A fitted model's guesses for materials that may not exist (not simulated directly):

We ran ML-r2SCAN+rVV10 on AgBa₂Ga (space group I4/mmm) and found that its predicted E_gap is 0.00 eV.